Output of a DFT surrogate for real and hypothetical materials:

## TlScP2S6 in Fdd2
ML-r2SCAN results
low-frequency dielectric constant: 11.7

## CuVMoTeO8 in P-1
ML-PBEsol+U results
low-frequency dielectric constant: 16.4

## CoAs2O6 in Pbcn
ML-r2SCAN+U and HSE06 results
low-frequency dielectric constant: 11.0

## CuAsF5 in P21/m
ML-r2SCAN+rVV10 and HSE06 results
low-frequency dielectric constant: 7.7

## La2OCl3 in Cmmm
ML-r2SCAN results
low-frequency dielectric constant: 12.2

## Sm2ZnZrO6 in P21/c
ML-r2SCAN+U results
low-frequency dielectric constant: 25.3

## La6SiN4O9 in Fmm2
ML-HSE06 results
low-frequency dielectric constant: 27.3

## Bi2In3O5F5 in P-1
ML-r2SCAN results
low-frequency dielectric constant: 17.4

## BaCaMgAsP in Cmc21
ML-r2SCAN and r2SCAN+rVV10 results
low-frequency dielectric constant: 15.5

## SrZrSeS2 in Pnma
ML-r2SCAN results
low-frequency dielectric constant: 47.5

## cation-ordered rock salt lithium orthoniobate
ML-r2SCAN results
low-frequency dielectric constant: 17.5

## Rb7As9P8 in R-3m
ML-r2SCAN and r2SCAN+rVV10 results
low-frequency dielectric constant: 7.2